Machine-learning estimates, not calculations

Formula & Case & Theory & Migration barrier [eV] \\
\hline
zinc selenide & diffusion of interstitial Hf, +4 charge state & ML-DFT-r2SCAN & 1.65 \\
zircon-type hafnium silicate & diffusion of interstitial Sc, +1 charge state & ML-DFT-r2SCAN & 0.28 \\
zinc telluride & diffusion of interstitial Re, neutral & ML-DFT-HSE06 & 1.03 \\
wurtzite beryllium oxide & C–vacancy pair moving on the O sublattice, neutral & ML-estimated DFT-r2SCAN & 3.24 \\